# Approximate values from a learned model for real and hypothetical materials (not first-principles results)

1. TiZnAl17As19 (Cc): ML-r2SCAN+rVV10 shifted to the HSE06 gap Δn (long-wavelength limit) 0.0163